Surrogate-model predictions

Compound; Method; Remark; Result
TiTc(110) on top of SrNb₄O₆(001); ML-r²SCAN+rVV10; -; ideal work of separation (W_sep) 1.84 J/m2
Pm-3m FeCo(110) on R-3m NaInS2(10-14); ML-r²SCAN+rVV10; this method failed a lab check: work of separation; ideal work of separation (W_sep) 1.78 J/m2
tungsten monoboride (112) on top of neodymium monotelluride (100); ML-r²SCAN+rVV10; -; ideal work of separation (W_sep) 2.12 J/m2
HfIr₃(100) on top of iron monosilicide (100); ML-r²SCAN+rVV10; this method failed a lab check: work of separation; ideal work of separation (W_sep) 5.2 J/m2
Fm-3m CdF2(110) on C2/m Al2O3(100); ML-r²SCAN+rVV10; -; ideal work of separation (W_sep) 1.23 J/m2
zinc tin antimonide (100) on top of barium sulfide (100); ML-r²SCAN+rVV10; -; ideal work of separation (W_sep) 0.29 J/m2
TaNi₂(001) on top of iridium(100); ML-r²SCAN+rVV10; -; ideal work of separation (W_sep) 5.42 J/m2
cadmium diphosphide (010) on top of potassium tetrafluoroaluminate (001); ML-r²SCAN+rVV10; -; ideal work of separation (W_sep) 0.48 J/m2
P63/mmc Tl(10-11) on Pnma PtGe(001); ML-r²SCAN+rVV10; -; ideal work of separation (W_sep) 1.36 J/m2
scandium monoselenide (100) on top of titanium hydride (101); ML-r²SCAN+rVV10; -; ideal work of separation (W_sep) 0.87 J/m2
Zr₂InN(101̄0) on top of niobium phosphide (001); ML-r²SCAN+rVV10; -; ideal work of separation (W_sep) 2.05 J/m2
Cmcm CaTi2O4(001) on P63/mmc TiSe(10-10); ML-r²SCAN+rVV10; -; ideal work of separation (W_sep) 0.92 J/m2
P-3m1 Ta2C(01-11) on P21/c Bi2O3(010); ML-r²SCAN+rVV10; this method failed a lab check: work of separation; ideal work of separation (W_sep) 1.56 J/m2
chromium aluminum carbide (0001) on top of Y₃Ge₄(001); ML-r²SCAN+rVV10; -; ideal work of separation (W_sep) 3.33 J/m2
diiridium phosphide (111) on top of CsS(010); ML-r²SCAN+rVV10; this method failed a lab check: work of separation; ideal work of separation (W_sep) 1.01 J/m2
YCuO₂(112̄0) on top of AgIn₅Se₈(001); ML-r²SCAN+rVV10; -; ideal work of separation (W_sep) 0.73 J/m2
Pm-3m KMgF3(110) on Pnma LaGaO3(001); ML-r²SCAN+rVV10; -; ideal work of separation (W_sep) 2.08 J/m2
cubic zirconia(111) on top of hexagonal boron nitride (0001); ML-r²SCAN+rVV10; -; ideal work of separation (W_sep) 0.41 J/m2
holmium monotelluride (100) on top of protactinium nitride (111); ML-r²SCAN+rVV10; -; ideal work of separation (W_sep) 1.97 J/m2
BaMoO₃(100) on top of ScPtSb(100); ML-r²SCAN+rVV10; this method failed a lab check: work of separation; ideal work of separation (W_sep) 1.28 J/m2
MgCu₂(110) on top of Ti₃InN(110); ML-r²SCAN+rVV10; -; ideal work of separation (W_sep) 3.57 J/m2
Pm-3n Nb3Au(110) on Fm-3m TaC(100); ML-r²SCAN+rVV10; -; ideal work of separation (W_sep) 3.37 J/m2
barium germanate (001) on top of palladium disulfide (001); ML-r²SCAN+rVV10; -; ideal work of separation (W_sep) 0.39 J/m2
Ti₂AlN(0001) on top of gold(III) oxide (010); ML-r²SCAN+rVV10; this method failed a lab check: work of separation; ideal work of separation (W_sep) 8.44 J/m2
titanium aluminide (101)/tungsten trioxide (001) interface; ML-r²SCAN+rVV10; this method failed a lab check: a work of adhesion's change between two substrates; separation work 2.29 J/m2
magnesium(101̄0) on top of scandium arsenide (100); ML-r²SCAN+rVV10; -; ideal work of separation (W_sep) 1.12 J/m2
hafnium diboride (101̄1) on top of cobalt disilicide (110); ML-r²SCAN+rVV10; -; ideal work of separation (W_sep) 3.58 J/m2
Hf₃AlN(001) on top of platinum dioxide (010); ML-r²SCAN+rVV10; this method failed a lab check: work of separation; ideal work of separation (W_sep) 6.6 J/m2
diplatinum silicide (112) on top of C-type praseodymium(III) oxide (110); ML-r²SCAN+rVV10; this method failed a lab check: work of separation; ideal work of separation (W_sep) 1.75 J/m2
P63mc MoN(10-10) on Pm-3m LaCd(110); ML-r²SCAN+rVV10; -; ideal work of separation (W_sep) 2.99 J/m2
Pm-3n Cr3Si(100) on Im-3m Fe(100); ML-r²SCAN+rVV10; -; ideal work of separation (W_sep) 4.47 J/m2
Fd-3m Co3O4(100) on P4/nmm LiOH(001); ML-r²SCAN+rVV10; -; ideal work of separation (W_sep) 0.99 J/m2